Estimated by a model fitted to DFT

{"compound": "R-3c MgCO3(10-14) on P212121 Ag2SiO3(001)", "method": "surrogate r²SCAN+rVV10", "W_sep [J m⁻²]": 0.75}
{"compound": "Li (110) [Im-3m] on TiGa3 (112) [I4/mmm]", "method": "surrogate r²SCAN+rVV10", "W_sep [J m⁻²]": 1.74}
{"compound": "Cmc21 MoP2(010) on I41/a SrMoO4(101)", "method": "surrogate r²SCAN+rVV10", "remark": "this method failed a lab check: work of separation", "W_sep [J m⁻²]": 0.35}
{"compound": "CoPt (001) [P4/mmm] on MgGeP2 (110) [I-42d]", "method": "surrogate r²SCAN+rVV10", "remark": "this method failed a lab check: work of separation", "W_sep [J m⁻²]": 3.29}
{"compound": "YPt2 (111) [Fd-3m] on SrPd5 (11-21) [P6/mmm]", "method": "surrogate r²SCAN+rVV10", "W_sep [J m⁻²]": 3.19}
{"compound": "P4mm BaTiO3(100) on P-3m1 BaMg2Bi2(0001)", "method": "surrogate r²SCAN+rVV10", "W_sep [J m⁻²]": 1.33}
{"compound": "AuSn (10-10) [P63/mmc] on TiSi2 (010) [Cmcm]", "method": "surrogate r²SCAN+rVV10", "W_sep [J m⁻²]": 2.07}
{"compound": "Mo2N (101) [I41/amd] on Co2Al9 (001) [P21/c]", "method": "surrogate r²SCAN+rVV10", "W_sep [J m⁻²]": 4.61}
{"compound": "P-3m1 HfTe2(0001) on Fm-3m Cu(100)", "method": "surrogate r²SCAN+rVV10", "W_sep [J m⁻²]": 1.07}
{"compound": "LaMg3 (111) [Fm-3m] on Cu (100) [Fm-3m]", "method": "surrogate r²SCAN+rVV10", "W_sep [J m⁻²]": 2.32}
{"compound": "NbPd3 (001) [I4/mmm] on CuAu3 (100) [Pm-3m]", "method": "surrogate r²SCAN+rVV10", "W_sep [J m⁻²]": 4.42}
{"compound": "Im-3m Mo(110) on Pnnm PtO2(010)", "method": "surrogate r²SCAN+rVV10", "remark": "this method failed a lab check: work of separation", "W_sep [J m⁻²]": 4.9}
{"compound": "Bi2Ru2O7 (100) [Fd-3m] on RbAlF4 (001) [P4/mbm]", "method": "surrogate r²SCAN+rVV10", "remark": "this method failed a lab check: work of separation", "W_sep [J m⁻²]": 0.72}
{"compound": "Pd4Se (100) [P-421c] on Rb2Se (110) [Fm-3m]", "method": "surrogate r²SCAN+rVV10", "remark": "this method failed a lab check: work of separation", "W_sep [J m⁻²]": 1.16}
{"compound": "PtSb (10-10) [P63/mmc] on NbGe2 (10-10) [P6222]", "method": "surrogate r²SCAN+rVV10", "W_sep [J m⁻²]": 1.68}
{"compound": "SrAu2O4 (100) [I41/a] on SiC (111)B [F-43m]", "method": "surrogate r²SCAN+rVV10", "W_sep [J m⁻²]": 4.74}
{"compound": "Y2C3 (100) [I-43d] on Pd4Se (001) [P-421c]", "method": "surrogate r²SCAN+rVV10", "W_sep [J m⁻²]": 3.41}
{"compound": "P63/mmc WS2(0001) on P-1 Mg2V2O7(001)", "method": "surrogate r²SCAN+rVV10", "W_sep [J m⁻²]": 0.28}
{"compound": "TiSi2 (001) [Cmcm] on LaVO4 (010) [P21/c]", "method": "surrogate r²SCAN+rVV10", "remark": "this method failed a lab check: work of separation", "W_sep [J m⁻²]": 1.07}
{"compound": "Cmcm ZrSi2(001) on Pm-3m NiAl(110)", "method": "surrogate r²SCAN+rVV10", "W_sep [J m⁻²]": 2.75}
{"compound": "TmAu (100) [Pm-3m] on NbIr3 (100) [Pm-3m]", "method": "surrogate r²SCAN+rVV10", "W_sep [J m⁻²]": 4.51}
{"compound": "CoPt (100) [P4/mmm] on ErMg (111) [Pm-3m]", "method": "surrogate r²SCAN+rVV10", "W_sep [J m⁻²]": 4.34}
{"compound": "PtSe2 (0001) [P-3m1] on BAs (111)A [F-43m]", "method": "surrogate r²SCAN+rVV10", "remark": "this method failed a lab check: work of separation", "W_sep [J m⁻²]": 0.92}
{"compound": "TmMg (110) [Pm-3m] on Ca3SiO (001) [Pnma]", "method": "surrogate r²SCAN+rVV10", "remark": "this method failed a lab check: work of separation", "W_sep [J m⁻²]": 1.21}